| Formula | Symmetry | Theory | Mean linear thermal expansion at 300 K by r2SCAN [10⁻⁶/K] |
|---|---|---|---|
| Y2MoN4 | Pnma | ML-r2SCAN, quasi-harmonic to first order | 6.0 |